Estimates for ideal, clean interfaces

* cubic BaNbO3(100) grown on orthorhombic AuSn4(010): ML-r2SCAN+rVV10 separation work 1.03 J m-2
* tetragonal HfSiS(001) grown on orthorhombic VB(010): ML-r2SCAN+rVV10 separation work 2.28 J m-2
* hexagonal Ho(0001) grown on tetragonal Hf2Ge(112): ML-r2SCAN+rVV10 separation work 3.1 J m-2
* CsCl-type TiRe(111) grown on orthorhombic Ca2Ge(100): ML-r2SCAN+rVV10 (remark: this method failed a lab check: work of separation) separation work 2.23 J m-2
* pyrite CuS2(100) grown on tetragonal LaOCl(001): ML-r2SCAN+rVV10 (remark: this method failed a lab check: work of separation) separation work 0.53 J m-2
* trigonal Sm2O2S(01-11) grown on orthorhombic AlGaN2(100) [wurtzite (11-20)]: ML-r2SCAN+rVV10 separation work 1.6 J m-2
* orthorhombic Ag3Sn(100) grown on hexagonal WB2(0001): ML-r2SCAN+rVV10 separation work 3.46 J m-2
* cubic CuI(110) grown on SnSe(100) [Pnma]: ML-r2SCAN+rVV10 separation work 0.22 J m-2
* monoclinic ScTaO4(010) grown on orthorhombic BaCl2(001): ML-r2SCAN+rVV10 separation work 0.63 J m-2
* P-3m1 SrMg2Bi2(10-11) on Pbcn AlTaO4(010): ML-r2SCAN+rVV10 separation work 1.02 J m-2
* body-centered cubic W(100) grown on cubic ScPt(111): ML-r2SCAN+rVV10 separation work 4.23 J m-2
* Co(0001)/diamond-structured C(001) stack: ML-r2SCAN+rVV10 (remark: this method failed its lab check) ideal work of separation (W_sep) 3.61 J m-2
* P6222 NbGe2(10-10) on P63/mmc Hf(0001): ML-r2SCAN+rVV10 separation work 3.79 J m-2
* P21/m ZrS3(001) on I41/amd ThSiO4(110): ML-r2SCAN+rVV10 separation work 0.27 J m-2
* Ag(111)/Nb2O5(100) stack: ML-r2SCAN+rVV10 (remark: this method failed a lab check: a work of adhesion's change between two substrates) ideal work of separation (W_sep) 0.75 J m-2
* tetragonal TaRu(110) grown on chalcopyrite MgGeP2(110): ML-r2SCAN+rVV10 (remark: this method failed a lab check: work of separation) separation work 3.05 J m-2